# Surrogate-model predictions for materials that may not exist

Within ML-r2SCAN+rVV10, lithium thiogallate [I-42d] (temperature: 300) is found to have a mean lattice thermal conductivity with one isotope of each element at 300 K by the Boltzmann equation in r2SCAN of 15.4 W/(m K).